ML-r²SCAN predicts that Os7 Si6 Tb4 in Im3̄m has a G-modulus of 100 GPa.

ML-r2SCAN with HSE06 band edges predicts that ErZn₁₂ on top of CdS(0001) (remark: this method failed a lab check; 4f levels left out) has an n-type Schottky barrier height of -0.11 eV.

ML-r²SCAN predicts that Al4 Be1 O7 in Cc has an estimated band gap of 5.29 eV.

ML-r²SCAN predicts that a Cd1 Mn1 Pt1(110) slab in Imm2 has a work function Φ of 4.23 eV.